A fitted model's guesses for real and hypothetical materials (not simulated directly):

We ran ML-r2SCAN shifted to the HSE06 gap on Sr3Ga2HfO8 (P-3m1) and found that its refractive index at a wavelength of 589 nm is 1.9.